In place of calculations or measurements, all entries below give a machine-learned model's estimate of what the named method would yield. Some random noise has been added.

When substitutional rhenium on the molybdenum site adjacent to substitutional tantalum on the molybdenum site in molybdenite (MoS2) (No. 194) is treated with ML-hybrid DFT (HSE06), the pairing energy (neutral pair from neutral constituents, > 0 is attractive) is 0.36 eV.
According to ML-hybrid DFT (HSE06), the interstitial binding energy (relative to the existing neutral cluster and a distant neutral interstitial, positive if bound) for the complex formed when an interstitial Hf atom joins a cluster of three B substituted next to a vacancy in diamond cubic silicon (Fd$\bar{3}$m) equals 5.2 eV.
The full dissociation energy (cost of separating the cluster into a vacancy and individual dopants, all neutral) obtained with ML-hybrid DFT (HSE06) for a vacancy whose nearest neighbours include one C and two Te in diamond cubic Si (Fd-3m) is about 6.3 eV.
What does ML-DFT (r2SCAN) give for the interface segregation energy of Zn occupying one Ge site at the Be/Ge(110) interface (remark: an idealized interface)? about -1.07 eV.
Q: What is the ML-hybrid DFT (HSE06) binding energy (neutral pair from neutral constituents, energy released on pairing) for a Co interstitial defect paired with a Zn interstitial defect in Ge (germanium)? A: 1.4 eV.
The overall cluster binding energy (all species neutral, positive when more stable than the fully separated parts) that ML-hybrid DFT (HSE06) assigns to the dopant-decorated vacancy BSb3V in diamond cubic silicon is 5.6 eV.
As for substitutional Zn at the Si(001) face beneath a layer of HfSn (remark: an idealized interface), the segregation energy (minimum dopant energy over interface sites minus its energy within the semiconductor) with ML-DFT (r2SCAN) comes out at -1.5 eV.
Based on ML-hybrid DFT (HSE06), the binding energy E$_b$ (neutral pair from neutral constituents, positive means attraction) for an interstitial Nb atom adjacent to a substitutional Al impurity at the Ge site in zinc-blende SiGe (F-43m, ordered alloy phase) is estimated at about 1.0 eV.
The binding energy of the complex (isolated defects minus complex) for neutral defects obtained with ML-hybrid DFT (HSE06) for an Al–La defect pair (Al_i–La_Ge) in zincblende SiGe (F-43m, ordered alloy structure) is about 2.7 eV.
For interstitial Fe next to interstitial Ni in diamond cubic Si (Fd-3m), the binding energy (positive if they attract) (between neutral defects) expected from ML-hybrid DFT (HSE06) is 0.8 eV.
Here the minimum segregation energy (interface minus semiconductor interior, at the most favourable site) for an extra Zn atom between lattice sites at the interface of Cr (bcc) on Si(111) (remark: an idealized interface) is given by ML-DFT (r2SCAN) as -1.9 eV.
For the N_i defect at the Lu5Si3/Si(001) interface (remark: an idealized interface), we find the ML-DFT (r2SCAN) dopant segregation energy to be about -2.0 eV.
